amorphous B54In20H15P11 at 1.909 g/cm³
functional: ML-r²SCAN
remark: a learned potential made the glass
ε_s: 15.0

Ge–Te–Se glass (5 at.% Ge, 16 at.% Te and 79 at.% Se)
functional: ML-r2SCAN+rVV10
remark: a learned potential made the glass
volumetric mass density: 4.53 g/cc

Al3Sn2F17 [P-1]
functional: ML-HSE06
estimated energy band gap: 6.96 eV

amorphous Ta51Mg49 oxynitride with 34% N
functional: ML-r2SCAN with HSE06's shift
remark: a learned potential made the glass; this method failed a lab check
estimated Tauc gap energy E_T: 3.68 eV

VB/In2AsP (001) metal-semiconductor junction
functional: ML-r²SCAN
interface energy E_int: 1.75 J/m2

SrBON [Fmmm], Co_Sr
functional: ML-r2SCAN with HSE06 band edges
remark: further charges may be stable
transition level ε(−1/0) measured from the VBM: 2.85 eV

Ba2BeTe3 [Pnma], (100) facet
functional: ML-r²SCAN
ionization energy: 4.45 eV

ScH2 on Si(111), with segregated C
functional: ML-r²SCAN
interface energy E_int: 0.64 J/m2

NiAl/InGaAs2 (110) metal-semiconductor junction
functional: ML-r²SCAN
interface energy E_int: 1.29 J/m2

Bi3MnPb2O11 [Pc]
functional: ML-r²SCAN
estimated energy band gap: 0.39 eV

tetragonal MnAl (201)/orthorhombic Ag2SiO3 (001) interface
functional: ML-r2SCAN+rVV10 with HSE06 band edges
remark: this method failed a lab check
n-SBH: 0.33 eV

Ba3Sn2B6O16 [P-1], B and Sn on each other's sites, charge: 0
functional: ML-r²SCAN
close anti-site pair energy: 2.35 eV

Ce2Ru3Ir3B4 [P2/m], (011) facet
functional: ML-r²SCAN
work function φ: 3.59 eV

Te(NO3)2·2H2O [P21/c], (11-1) facet
functional: ML-r2SCAN+U+rVV10
surface energy γ: 0.26 J/m2

MgPd6Sb2 [C2/m]
functional: ML-r²SCAN
Drude plasma frequency: 5.01 eV

YPd4Ga6 [P-6m2], (11-26) facet
functional: ML-r²SCAN
surface energy γ: 1.18 J/m2

Ca(SCN)2 [C2/c], N–S antisite pair, charge: 0
functional: ML-r²SCAN
close anti-site pair energy: 0.94 eV

Rb4CdW2O6F6 [R-3m]
functional: ML-r2SCAN and r2SCAN+rVV10
electronic dielectric constant: 2.73

Sc3Ru [Cmcm]
functional: ML-r²SCAN
estimated energy band gap: 0.00 eV

CoGaAlO4 [P41], (103) facet
functional: ML-r²SCAN
surface energy γ: 1.72 J/m2

Al0.34Zn0.32B0.22P0.12Ox glass
functional: ML-r²SCAN
remark: a learned potential made the glass
ε_s: 7.6

Cu2NbSi [Fm-3m]
functional: ML-r2SCAN+rVV10
shear modulus G: 42.5 GPa

crystalline PdW deposited on amorphous Al2O3, interfacial oxygen 7 nm⁻²
functional: ML-r²SCAN
remark: a learned potential made the glass
work per unit area to separate the interface without relaxation: 1.73 J/m2

LaMnF6 [P21/m]
functional: ML-r2SCAN+U
remark: without LO-TO splitting
highest Γ-point phonon frequency: 619 cm⁻¹

LiInSe2 [R-3m], (01-18) surface, from the bulk band edges
functional: ML-r²SCAN
ionization energy: 5.81 eV

rhombohedral Ni3Se2 (01-12) deposited on trigonal PtTe2 (0001)
functional: ML-r2SCAN+rVV10
remark: this method failed a lab check
interfacial work of separation: 0.65 J/m2

amorphous C48B38Sn14 at 2.527 g/cm³
functional: ML-r2SCAN+rVV10
remark: a learned potential made the glass
Young's modulus E: 241 GPa

Ho2TiS5 [C2/m], (100) facet
functional: ML-r²SCAN
remark: 4f levels left out
ionization energy: 6.35 eV

Ga [P4132], dilute Cu solute
functional: ML-r²SCAN
enthalpy of solution from the pure element: 0.17 eV

MgHfO2 [P63/mmc], Mg diffusion via vacancies, ion charge: 2, path: the easiest
functional: ML-r2SCAN on a learned potential's paths
diffusion barrier: 1.69 eV

amorphous Ge24Sn13Te63
functional: ML-r2SCAN+rVV10
remark: a learned potential made the glass
Young's modulus E: 24.2 GPa

K4HfO4 [P-1], V_Hf
functional: ML-r2SCAN with HSE06 band edges
remark: further charges may be stable
transition level ε(−1/0) measured from the VBM: 2.55 eV